ML-r2SCAN gives MnRhIrPd [P-4m2] an interband ε2 (1.5 eV) of 46.7.
ML-r2SCAN+rVV10 shifted to the HSE06 gap gives NbRbS₄ [C2/c] a birefringence at long wavelengths of 0.56.